sodium scandium hafnium oxide (NaScHfO4) (Pmc21), at 300 K by ML-r²SCAN => median group velocity of heat-carrying phonons 3.09 km s⁻¹
lutetium beryllium zinc telluride (Lu2Be2ZnTe6) (P3m1) by ML-r2SCAN+rVV10 => hole effective mass along [001] 2.92 m0
KRbBi2TeSe2S (P-1) by ML-r2SCAN+rVV10 => me* along c 1.03 m0
Bi3Ge2S (Immm) by ML-r²SCAN => visible transmittance T_vis at a film thickness of 10 nm 12.2 %